Learned estimates of DFT results (not first-principles results):

[ML-r2SCAN meta-GGA] orthorhombic Zn(NH2)Cl (space group Pna2_1, orthorhombic), at 300 kelvin: isotopically pure lattice thermal conductivity = 1.62 W/(m K)
[ML-r2SCAN meta-GGA] BFeN2 (space group P3121), at 300 K: isotopically pure lattice thermal conductivity = 27.1 W/(m K)
[ML-r2SCAN meta-GGA] orthorhombic Mg3O2S (space group Pmmn, orthorhombic), at 300 kelvin: isotopically pure lattice thermal conductivity = 10.4 W/(m K)
[ML-r2SCAN+U] trigonal CsCrP2O7 (space group P-3m1, trigonal), at 300 kelvin: isotopically pure lattice thermal conductivity = 3.6 W/(m K)